Surrogate-model predictions

At the estimated r2SCAN+rVV10 level, Pm-3m CsAu(110) on Pm-3m LaAlO3(110) shows a work of separation (WoS) of 0.57 J/m2.
At the estimated r2SCAN+rVV10 level, the WSi₂(001)/BiFeO₃(112̄0) interface (remark: this method failed a lab check: work of separation) shows a work of separation (WoS) of 2.58 J/m2.
According to estimated r2SCAN+rVV10, the Ir(110)/PrH₂(110) interface has a work of separation (WoS) of 4.06 J/m2.
At the estimated r2SCAN+rVV10 level, the Nb₃Au(111)/K₃OI(100) interface (remark: this method failed a lab check: work of separation) shows a work of separation (WoS) of 2.08 J/m2.
At the estimated r2SCAN+rVV10 level, the NbC(100)/CoPt(101) interface shows a work of separation (WoS) of 2.67 J/m2.
At the estimated r2SCAN+rVV10 level, a Ce(111) coating on V-terminated V₃Si(001) (A15 structure) (remark: this method has passed no lab check, and failed one on pairs that react) shows an interfacial cleavage energy of 3.17 J/m2.
According to estimated r2SCAN+rVV10, the Co₂Si(100)/CaCrO₄(101) interface (remark: this method failed a lab check: work of separation) has a work of separation (WoS) of 1.78 J/m2.
At the estimated r2SCAN+rVV10 level, the Ni₃Sn₄(201̄)/GeSe(100) interface (remark: this method failed a lab check: work of separation) shows a work of separation (WoS) of 0.93 J/m2.